Estimates for ideal, clean interfaces

Task: estimate the ML-predicted r²SCAN+rVV10 result for P-43m Cu3TaS4(110) with a F-43m ScNiBi(110) overlayer.
Answer: W_sep 1.23 J/m2

Q: What does ML-predicted r²SCAN+rVV10 give for I41/amd YSi2(001) with a P42/mnm CoGa3(001) overlayer?
A: The W_sep is 3.01 J/m2.

Q: What does ML-predicted r²SCAN+rVV10 give for Pm-3n Mo3Ga(100) on P42/mnm TaO2(110)?
A: The W_sep is 2.46 J/m2.

Q: What does ML-predicted r²SCAN+rVV10 give for Pm-3m FeRh(100) with a Pbam Y4C5(100) overlayer?
A: The W_sep is 2.22 J/m2.

Task: estimate the ML-predicted r²SCAN+rVV10 result for Pm-3m LuMg(100) with a P63/mmc AuSn(0001) overlayer.
Answer: W_sep 3.87 J/m2

Q: What does ML-predicted r²SCAN+rVV10 give for Pm-3m YAg(110) with a P4/mmm PdHg(101) overlayer?
A: The W_sep is 2.53 J/m2.

Q: What does ML-predicted r²SCAN+rVV10 give for Pbcn MgTe2O5(001) with a Cmcm ZrSi2(010) overlayer (remark: this method failed a lab check: work of separation)?
A: The W_sep is 2.33 J/m2.

Task: estimate the ML-predicted r²SCAN+rVV10 result for P-62m NaO(10-10) with a Pnnm PtGe2(101) overlayer (remark: this method failed a lab check: work of separation).
Answer: W_sep 1.16 J/m2

Task: estimate the ML-predicted r²SCAN+rVV10 result for P63/mmc Be(0001) with a Fm-3m YSb(100) overlayer.
Answer: W_sep 1.39 J/m2

Q: What does ML-predicted r²SCAN+rVV10 give for P21/m Ir4Si5(100) on Fm-3m ZrO2(111) (remark: this method failed a lab check: work of separation)?
A: The W_sep is 1.56 J/m2.

Q: What does ML-predicted r²SCAN+rVV10 give for Fm-3m NaBr(110) with a Pmmn CuTe(001) overlayer (remark: this method failed a lab check: work of separation)?
A: The W_sep is 0.16 J/m2.

Task: estimate the ML-predicted r²SCAN+rVV10 result for F-43m ScPtSb(100) with a Fm-3m ScN(100) overlayer.
Answer: W_sep 1.12 J/m2

Task: estimate the ML-predicted r²SCAN+rVV10 result for P4/mmm PdHg(110) with a P-6m2 WC(11-20) overlayer.
Answer: W_sep 2.64 J/m2

Task: estimate the ML-predicted r²SCAN+rVV10 result for Cmce P(010) with a R3m NiS(10-11) overlayer (remark: this method failed a lab check: work of separation).
Answer: W_sep 0.47 J/m2

Task: estimate the ML-predicted r²SCAN+rVV10 result for I4/mmm NbPd3(112) with an I4/mcm Hf2Ge(112) overlayer.
Answer: W_sep 3.98 J/m2

Q: What does ML-predicted r²SCAN+rVV10 give for Pnma LaAsTe(101) with a Pnma YF3(010) overlayer?
A: The W_sep is 0.67 J/m2.

Q: What does ML-predicted r²SCAN+rVV10 give for I4/mcm Pt3Ge(112) with a Fm-3m Ag(110) overlayer?
A: The W_sep is 2.55 J/m2.

Task: estimate the ML-predicted r²SCAN+rVV10 result for Fm-3m Au(110) on I-42d CuBS2(101) (remark: this method failed a lab check: work of separation).
Answer: W_sep 1.52 J/m2

Q: What does ML-predicted r²SCAN+rVV10 give for R-3m RbHoSe2(10-11) with a Pm-3m CuAu3(100) overlayer (remark: this method failed a lab check: work of separation)?
A: The W_sep is 0.98 J/m2.

Q: What does ML-predicted r²SCAN+rVV10 give for F-43m InSb(110) with a Pm-3m SrHg(110) overlayer (remark: this method failed a lab check: work of separation)?
A: The W_sep is 1.14 J/m2.

Q: What does ML-predicted r²SCAN+rVV10 give for I4/mmm Pr2O2Te(101) with a P63/mmc C(0001) overlayer (remark: this method failed a lab check: work of separation)?
A: The W_sep is 0.31 J/m2.

Q: What does ML-predicted r²SCAN+rVV10 give for Pm-3m PdCu3(110) with a Fd-3m LiZn(111) overlayer?
A: The W_sep is 2.88 J/m2.

Task: estimate the ML-predicted r²SCAN+rVV10 result for Fmmm Cs2P3(111) with a P6/mmm ThNi2(0001) overlayer (remark: this method failed a lab check: work of separation).
Answer: W_sep 1.1 J/m2

Task: estimate the ML-predicted r²SCAN+rVV10 result for I4/mcm CuAl2(110) on F-43m NiMnSb(100).
Answer: W_sep 2.97 J/m2

Task: estimate the ML-predicted r²SCAN+rVV10 result for P212121 As2O5(100) with a P4/mmm FePt(001) overlayer (remark: this method failed a lab check: work of separation).
Answer: W_sep 2.88 J/m2

Q: What does ML-predicted r²SCAN+rVV10 give for R-3m HgIn(10-14) on P4/nmm CuMnAs(100)?
A: The W_sep is 1.63 J/m2.

Q: What does ML-predicted r²SCAN+rVV10 give for R-3c Ga2O3(01-12) with a P21/c Bi2O3(010) overlayer?
A: The W_sep is 0.61 J/m2.

Task: estimate the ML-predicted r²SCAN+rVV10 result for Pm-3m PrHg(110) with an I4/m Nb5Te4(110) overlayer.
Answer: W_sep 1.14 J/m2

Q: What does ML-predicted r²SCAN+rVV10 give for Al(001) on ZrSi(210) (FeB structure) (remark: this method has passed no lab check, and failed one on pairs that react)?
A: The W_sep is 2.32 J/m2.

Task: estimate the ML-predicted r²SCAN+rVV10 result for Pn-3m SiC2N4(100) on Pm-3m KZnF3(100).
Answer: W_sep 0.75 J/m2

Q: What does ML-predicted r²SCAN+rVV10 give for I4/mcm SrS2(100) with a P-3m1 ZrS2(0001) overlayer?
A: The W_sep is 0.39 J/m2.

Task: estimate the ML-predicted r²SCAN+rVV10 result for Fm-3m GeTe(100) with a P6/mmm YB2(11-20) overlayer (remark: this method failed a lab check: work of separation).
Answer: W_sep 2.12 J/m2